A fitted model's guesses:

BaSrOS (#2)
functional: ML-DFT-r2SCAN
average lattice thermal conductivity κ_L at room temperature without isotope scattering (Boltzmann transport equation, r2SCAN): 2.38 W m⁻¹ K⁻¹

PtSc2BaO5 (#127), oxygen self-interstitial, in the growth environment that most promotes this defect
functional: ML-r²SCAN with HSE06 band edges
remark: further charges may be stable
formation energy with the Fermi level at midgap: 1.51 eV

ScFe2SbS5 (#14)
functional: ML-HSE06 with spin-orbit coupling where it matters, over all directions
electron band mass: 2.00 m₀

La2TiO5 (Pnma), Nb on Ti's site, in the growth that favours it most
functional: ML-r²SCAN with HSE06 band edges
remark: further charges may be stable
formation energy with the Fermi level at midgap: -0.49 eV

Zn4Ni (#87), (101)-oriented surface
functional: ML-DFT-r2SCAN
surface formation energy: 1.30 J/m^2

IrMgO2 (#5)
functional: ML-r²SCAN+U
formation energy: -1.77 eV atom⁻¹

TbIrCo3 (Pm-3m)
functional: ML-DFT-r2SCAN
formation energy: -0.19 eV atom⁻¹

amorphous Dy0.8Zr0.2O1.6 deposited on Ge
functional: ML-r²SCAN with hybrid band edges
remark: a learned potential made the glass; this method failed a lab check; 4f levels left out
conduction band offset (Dy0.8Zr0.2O1.6 minus Ge): 2.54 eV

Fm-3m MgO(100) on P63/mmc CuScO2(11-20)
functional: ML-r²SCAN+rVV10 with HSE06 band edges
valence band offset of MgO with respect to CuScO2: -1.70 eV

Pt3Sn(111) on Ca-ended CaTiO3(010) (orthorhombic perovskite structure)
functional: ML-r²SCAN+rVV10
remark: this method failed a lab check
work of interfacial separation per unit area: 1.08 J/m^2

amorphous SiHfON (19.2 at.% Si, 15.1 at.% Hf, 60.5 at.% O and 5.3 at.% N)
functional: ML-r²SCAN with HSE06's shift
remark: a learned potential made the glass; this method failed a lab check
predicted Tauc gap: 5.23 eV

Hf2TlCs3O6 (#40), nitrogen-on-oxygen substitution, in the growth environment that most promotes this defect
functional: ML-r²SCAN with HSE06 band edges
remark: further charges may be stable
formation energy with the Fermi level at midgap: 2.88 eV

Ti2AlSr3O9 (#164), (20-21)-oriented surface
functional: ML-DFT-r2SCAN
surface formation energy: 1.22 J/m^2

BiSnBa2N (#123)
functional: ML-DFT-r2SCAN
bulk modulus: 45.0 GPa

Sc3RuC4/AlN (0001) interface
functional: ML-r²SCAN with HSE06 band edges
remark: this method failed a lab check
Schottky barrier height for electrons: 2.51 eV

SnCs4S4 (#218), sulfur antisite on the tin site
functional: ML-DFT-HSE06
remark: further charges may be stable
(+/0) CTL above the VBM: 1.10 eV

GaInZnSe2S2 (#5)
functional: ML-DFT-r2SCAN
electron band mass: 0.204 m₀

amorphous Ge–As–Se (38 at.% Ge, 12 at.% As and 50 at.% Se)
functional: ML-DFT-r2SCAN
remark: a learned potential made the glass
static dielectric constant: 14.5

film of t-ZrO2 (100) on orthorhombic MoO3 (100)
functional: ML-r²SCAN+rVV10
remark: this method failed a lab check
interface separation energy: 0.51 J/m^2

Pm-3m CsCl(110) on I4/mmm Ba2ZnN2(101), fit 2
functional: ML-r²SCAN+rVV10 with HSE06 band edges
valence band offset of CsCl with respect to Ba2ZnN2: -3.98 eV

V3Ir/diamond (111) interface
functional: ML-r²SCAN with HSE06 band edges
remark: this method failed a lab check
Schottky barrier height for electrons: 3.92 eV

LaTi2Si2Pt3 (#8)
functional: ML-DFT-r2SCAN
predicted electronic band gap: 0.00 eV

Sc2CeRb2Se6 (#12), (132)-oriented surface
functional: ML-r²SCAN+rVV10
IP: 4.93 eV

Rb2Mg(SeO3)2 (R-3m)
functional: ML-DFT-r2SCAN
bulk modulus: 49.7 GPa